Cu3BeO4 [Pmn21], T/K = 300
functional: ML-DFT (r2SCAN)
κ_lat: 12.1 W/mK

CoMgO2 [R-3m], T/K = 300
functional: ML-r²SCAN+U
κ_lat: 18.9 W/mK

SrMn2As2 [I4/mmm], T/K = 300
functional: ML-DFT (r2SCAN)
κ_lat: 3.11 W/mK

SnOF2 [C2221], T/K = 300
functional: ML-r²SCAN+rVV10
κ_lat: 3.7 W/mK